Output of a DFT surrogate (not simulated directly).

## BiCuO2 (P21/m, no. 11)
ML-r2SCAN, of the electrons alone, at long wavelengths results
birefringence: 0.244